Surrogate-model predictions

Crystal  Functional  Work of separation [J/m²]
cubic NbC(100)/cubic Ra(100) interface  surrogate r2SCAN+rVV10  1